Si6Li8MnO4 (space group C2/c) by ML-r2SCAN+rVV10 -> density 2.41 g/cm³
Sr6Al2GaRu3O18 (space group P1) by ML-r2SCAN and HSE06 -> centre of the most intense infrared absorption band 440 cm^-1
tetragonal NbNi₆Sn (space group P4/mmm, no. 123) by ML-DFT (r2SCAN) -> resistivity–mean free path product along the worst axis 28.2 ×10⁻¹⁶ Ω m²
Cs2MnPuO6 (space group Fm-3m), at 300 K by ML-DFT (r2SCAN) -> lattice thermal conductivity κL for 100 nm grains 3.38 W/m·K